ML-r²SCAN+rVV10 predicts that Rb₂TeSeS [Cmc2₁] has an effective hole mass of 1.57 mₑ.
ML-DFT-r2SCAN gives hexagonal NdLi<sub>3</sub>Si<sub>2</sub>O<sub>7</sub> [P6<sub>3</sub>/m, #176] an effective hole mass of 4.9 mₑ.
ML-DFT-r2SCAN gives hexagonal CaLiPO<sub>4</sub> [P6<sub>1</sub>, #169] an effective hole mass of 9.2 mₑ.
ML-r²SCAN+rVV10 predicts that triclinic TcKH<sub>2</sub>Br<sub>8</sub> [P-1, #2] has an effective hole mass of 3.8 mₑ.
ML-r²SCAN+U predicts that monoclinic Sc<sub>2</sub>SrSiO<sub>6</sub> [P2<sub>1</sub>/c, #14] has an effective hole mass of 4.1 mₑ.
ML-DFT-r2SCAN predicts that orthorhombic In<sub>5</sub>As<sub>3</sub>Se<sub>3</sub> [Pmm2, #25] has an effective hole mass of 0.62 mₑ.
ML-r²SCAN+rVV10 gives AlS [P-6m2] an effective hole mass of 0.66 mₑ.
ML-r²SCAN+rVV10 gives SeO2F2 [P4/mmm] an effective hole mass of 2.17 mₑ.
ML-r²SCAN+rVV10 gives monoclinic TiC<sub>2</sub>N<sub>6</sub>H<sub>12</sub>F<sub>6</sub> [C2/m, #12] an effective hole mass of 4.5 mₑ.
ML-r²SCAN+rVV10 predicts that BaSrAg₄Sn₂Se₆S₂ [P1̄] has an effective hole mass of 0.57 mₑ.
ML-DFT-r2SCAN gives orthorhombic V<sub>3</sub>Th<sub>2</sub>Lu<sub>3</sub>Se<sub>4</sub>O<sub>24</sub> [Pnma, #62] an effective hole mass of 8.7 mₑ.
ML-DFT-r2SCAN gives Ga3AsSe3 [Cm] an effective hole mass of 0.69 mₑ.
ML-r²SCAN+rVV10 gives Rb₃Sb₂CeSe₆ [C2/m] an effective hole mass of 26.1 mₑ.
ML-DFT-r2SCAN predicts that trigonal ZnLiNaS<sub>2</sub> [P3m1, #156] has an effective hole mass of 1.21 mₑ.
ML-r²SCAN+U gives cubic Mn<sub>3</sub>MgF<sub>8</sub> [Pm-3m, #221] an effective hole mass of 8.6 mₑ.
ML-DFT-r2SCAN gives MgThGe3O9 [R-3] an effective hole mass of 3.7 mₑ.